# Approximate values from a learned model for real and hypothetical materials

ML-DFT (r2SCAN) run on Gd3Si5 contact to N-terminated diamond (001) finished: interface energy E_int = 2.02 J/m^2
ML-DFT (r2SCAN) run on Pt2Ga3 contact to Ga2AsP (110) finished: interface energy E_int = 0.89 J/m^2
ML-DFT (r2SCAN) run on NbGa3 contact to InAlAs2 (001) finished: interface energy E_int = 1.06 J/m^2
ML-DFT (r2SCAN) run on CaSi on ZnTe(001) finished: interface energy E_int = -0.85 J/m^2
ML-DFT (r2SCAN) run on ScCu on CdSe(0001) finished: interface energy E_int = -1.41 J/m^2
ML-DFT (r2SCAN) run on Sr contact to InP (001) finished: interface energy E_int = -2.65 J/m^2
ML-DFT (r2SCAN) run on NbZn3 contact to AlN (0001) finished: interface energy E_int = 1.97 J/m^2
ML-DFT (r2SCAN) run on Ni2In3 contact to AlAs (001) finished: interface energy E_int = 1.02 J/m^2
ML-DFT (r2SCAN) run on ScAu contact to Ge (001) finished: interface energy E_int = 0.16 J/m^2
ML-DFT (r2SCAN) run on Nb3Pb on CdS(10-10) finished: interface energy E_int = 0.21 J/m^2
ML-DFT (r2SCAN) run on TiAl on H-terminated diamond(110) finished: interface energy E_int = 0.98 J/m^2
ML-DFT (r2SCAN) run on ErAs contact to CdSe (10-10) finished: interface energy E_int = -0.34 J/m^2
ML-DFT (r2SCAN) run on Ga contact to H-terminated diamond (001) finished: interface energy E_int = 0.83 J/m^2
ML-DFT (r2SCAN) run on MoIr3 on CdSe(10-10) finished: interface energy E_int = 1.67 J/m^2
ML-DFT (r2SCAN) run on TiIr contact to GaSb (110) finished: interface energy E_int = 0.67 J/m^2
ML-DFT (r2SCAN) run on NbIr3 contact to AlGaN2 (10-10) finished: interface energy E_int = 2.39 J/m^2
ML-DFT (r2SCAN) run on ZrB12 contact to InAlAs2 (110) finished: interface energy E_int = 1.63 J/m^2
ML-DFT (r2SCAN) run on ZrCr2 contact to 3C-SiC (110) finished: interface energy E_int = 1.53 J/m^2
ML-DFT (r2SCAN) run on HfRh on GaSb(001) finished: interface energy E_int = 0.42 J/m^2
ML-DFT (r2SCAN) run on Ti3Ir on GaN(000-1) finished: interface energy E_int = -0.92 J/m^2
ML-DFT (r2SCAN) run on ScRh contact to AlGaAs2 (001) finished: interface energy E_int = 0.57 J/m^2
ML-DFT (r2SCAN) run on MgY on Si(111), with segregated Er finished: interface energy E_int = -0.81 J/m^2
ML-DFT (r2SCAN) run on YRh5 contact to N-terminated diamond (110) finished: interface energy E_int = 4.52 J/m^2
ML-DFT (r2SCAN) run on VIr contact to Si (111), with As segregated at the interface finished: interface energy E_int = 0.22 J/m^2
ML-DFT (r2SCAN) run on Ti3Pd5 on Si(111) finished: interface energy E_int = -0.27 J/m^2
ML-DFT (r2SCAN) run on AuPb2 contact to Si (001), with Pd segregated at the interface finished: interface energy E_int = 0.49 J/m^2
ML-DFT (r2SCAN) run on CoSi contact to GaN (0001) finished: interface energy E_int = 1.96 J/m^2
ML-DFT (r2SCAN) run on TiIr on Si(110) finished: interface energy E_int = 0.33 J/m^2
ML-DFT (r2SCAN) run on VNi2 contact to O-terminated diamond (110) finished: interface energy E_int = -1.84 J/m^2
ML-DFT (r2SCAN) run on Sc5Si3 contact to Si (001), with Au segregated at the interface finished: interface energy E_int = 0.56 J/m^2
ML-DFT (r2SCAN) run on TiCu contact to GaN (0001) finished: interface energy E_int = -0.54 J/m^2
ML-DFT (r2SCAN) run on ZrGe contact to AlN (000-1) finished: interface energy E_int = 2.26 J/m^2